# Predictions of a model fitted to DFT for possibly hypothetical materials (not simulated directly)

Task: estimate the ML-r2SCAN+rVV10 and HSE06 result for Au6Re3V2O2F42 (Cc).
Answer: high-frequency relative permittivity 2.78

Task: estimate the ML-HSE06 hybrid DFT result for Ni2Co2FeTi3O12 (P21/m).
Answer: high-frequency relative permittivity 5.36

Task: estimate the ML-HSE06 hybrid DFT result for W2FeSrBa4O12 (C2/m).
Answer: high-frequency relative permittivity 4.35

Task: estimate the ML-DFT (PBEsol) result for RbCl·H2O (Pmm2).
Answer: high-frequency relative permittivity 2.40

Task: estimate the ML-r2SCAN meta-GGA result for CoAlO3 (C2/m).
Answer: high-frequency relative permittivity 5.11

Q: What does ML-HSE06 hybrid DFT give for FeLaGe2O7 (P3221)?
A: The high-frequency relative permittivity is 3.58.

Q: What does ML-r2SCAN and r2SCAN+rVV10 give for LaLiSe2 (C2)?
A: The high-frequency relative permittivity is 6.28.

Q: What does ML-HSE06 hybrid DFT give for MnZnCa3O6 (R-3c)?
A: The high-frequency relative permittivity is 4.21.

Q: What does ML-HSE06, on the structure from r2SCAN+D4 give for Zn2Fe6Te4I3Br9 (R32)?
A: The electronic contribution to the relative permittivity at the HSE06 level is 5.04.

Q: What does ML-r2SCAN meta-GGA give for SnN4O12 (P1)?
A: The high-frequency relative permittivity is 2.49.

Task: estimate the ML-r2SCAN meta-GGA result for CeLi2K2O4 (C2/m).
Answer: high-frequency dielectric constant ε_∞ (r2SCAN) 3.37

Q: What does ML-HSE06 hybrid DFT give for Li3Hg3As3H20C24O16 (P1)?
A: The high-frequency relative permittivity is 2.86.

Q: What does ML-r2SCAN meta-GGA give for ZnHgTe2 (R3m)?
A: The high-frequency dielectric constant ε_∞ (r2SCAN) is 10.8.

Task: estimate the ML-r2SCAN meta-GGA result for CaBa2P2 (P21/c).
Answer: high-frequency dielectric constant ε_∞ (r2SCAN) 6.61

Q: What does ML-r2SCAN meta-GGA give for Mg8Ge6Te5Se6S18 (Pnma)?
A: The high-frequency dielectric constant ε_∞ (r2SCAN) is 6.49.

Q: What does ML-HSE06 hybrid DFT give for Ba3YGaS6 (C2)?
A: The high-frequency relative permittivity is 4.92.

Q: What does ML-r2SCAN meta-GGA give for Ti(C5H3O2N2)(N3) (P21/c)?
A: The high-frequency relative permittivity is 3.52.

Task: estimate the ML-r2SCAN meta-GGA result for SnSrS2 (Amm2).
Answer: high-frequency dielectric constant ε_∞ (r2SCAN) 10.7

Task: estimate the ML-r2SCAN meta-GGA result for WO5Te (Cc).
Answer: high-frequency relative permittivity 4.95

Q: What does ML-r2SCAN meta-GGA give for NbB2PS2 (Pca21)?
A: The high-frequency relative permittivity is 12.0.

Task: estimate the ML-r2SCAN meta-GGA result for Nd2Tb2Te3O3 (P21/m).
Answer: high-frequency dielectric constant ε_∞ (r2SCAN) 7.15

Task: estimate the ML-r2SCAN meta-GGA result for Al2TlSb3 (Cc).
Answer: high-frequency dielectric constant ε_∞ (r2SCAN) 13.6

Task: estimate the ML-HSE06 hybrid DFT result for Li8N2S (I41md).
Answer: high-frequency relative permittivity 4.60

Q: What does ML-r2SCAN meta-GGA give for DyNaSe4 (P4/nbm)?
A: The high-frequency dielectric constant ε_∞ (r2SCAN) is 7.54.